Learned estimates of DFT results for real and hypothetical materials:

We ran ML-r²SCAN with HSE06 band edges on Sc(i) in ScSbSe3 in No. 11 (growth conditions giving the lowest defect formation energy) (remark: further charges may be stable) and found that its formation energy with the Fermi level at midgap is 2.45 eV. When Se on Te's site in Cu2MgGeTe2Se2 in C2 (in the growth that favours it most) is calculated with ML-r²SCAN+rVV10 with HSE06 band edges (remark: further charges may be stable), the formation energy with the Fermi level at midgap is 0.02 eV. When In(Cd) in CoCuCdSiSe4 in No. 82 (growth conditions giving the lowest defect formation energy) is calculated with ML-r²SCAN with HSE06 band edges (remark: further charges may be stable), the formation energy with the Fermi level at midgap is 0.53 eV. When interstitial Fe in Ag3Ge5P6 in I-43m is calculated with an ML model of the study of a defect (r²SCAN, against HSE06's band edges) (remark: further charges may be stable), the formation energy of the defect with the Fermi level at mid-gap, under growth conditions that favour it is 2.61 eV. We ran ML-r²SCAN with HSE06 band edges on Br(S) in AgNiSbS3 in No. 19 (growth conditions giving the lowest defect formation energy) (remark: further charges may be stable) and found that its formation energy with the Fermi level at midgap is 0.99 eV. When Cl(S) in GaS in No. 187 (growth conditions giving the lowest defect formation energy) is calculated with ML-r²SCAN+rVV10 with HSE06 band edges (remark: further charges may be stable), the formation energy with the Fermi level at midgap is 1.11 eV. We ran ML-r²SCAN with HSE06 band edges on Sb(Se) in roterbärite (BiCuPdSe3) (growth conditions giving the lowest defect formation energy) (remark: further charges may be stable) and found that its formation energy with the Fermi level at midgap is 1.04 eV. When Na(Ca) in Ca2InSiP in No. 11 (growth conditions giving the lowest defect formation energy) is calculated with ML-r²SCAN+rVV10 with HSE06 band edges (remark: further charges may be stable), the formation energy with the Fermi level at midgap is 0.82 eV. We ran ML-r²SCAN+rVV10 with HSE06 band edges on Ge(B) in BaB2Se4 in No. 9 (growth conditions giving the lowest defect formation energy) (remark: further charges may be stable) and found that its formation energy with the Fermi level at midgap is 1.24 eV. When Fe(i) in Sb8Se3S9 in No. 2 is calculated with an ML model of the study of a defect (r²SCAN+rVV10, against HSE06's band edges) (remark: further charges may be stable), the formation energy of the defect with the Fermi level at mid-gap, under growth conditions that favour it is 1.04 eV. We ran an ML model of the study of a defect (r²SCAN+rVV10, against HSE06's band edges, with one trapped carrier's self-interaction removed) on P(S) in Mg2SeS in No. 166 (remark: further charges may be stable) and found that its formation energy of the defect with the Fermi level at mid-gap, under growth conditions that favour it is 0.54 eV. We ran ML-r²SCAN+rVV10 with HSE06 band edges on Au vacancy in AuNdS2 in R-3m (in the growth that favours it most) (remark: further charges may be stable) and found that its formation energy with the Fermi level at midgap is 0.64 eV. When Ru(i) in La3SnO6 in No. 148 is calculated with an ML model of the study of a defect (r²SCAN, against HSE06's band edges) (remark: further charges may be stable), the formation energy of the defect with the Fermi level at mid-gap, under growth conditions that favour it is 3.05 eV. When Rb vacancy in RbMg4As3 in P4/mmm (in the growth that favours it most) is calculated with ML-r²SCAN with HSE06 band edges (remark: further charges may be stable), the formation energy with the Fermi level at midgap is 0.42 eV. We ran ML-r²SCAN with HSE06 band edges on Se(Ag) in AgPt2Se3 in No. 164 (growth conditions giving the lowest defect formation energy) (remark: further charges may be stable) and found that its formation energy with the Fermi level at midgap is 1.02 eV. When Mn(Ho) in CsHoCdTe3 in No. 63 (growth conditions giving the lowest defect formation energy) is calculated with ML-r²SCAN+rVV10 with HSE06 band edges (remark: further charges may be stable), the formation energy with the Fermi level at midgap is 0.05 eV.